| compound | theory | remark | result |
|---|---|---|---|
| melt-quenched amorphous Ge39As18Te43 | ML-HSE06 hybrid DFT | a learned potential made the glass | predicted gap without tail states 1.28 eV |
| amorphous Si79Al21 oxynitride with 11% N | ML-r2SCAN meta-GGA | a learned potential made the glass | predicted gap with tail states 4.24 eV |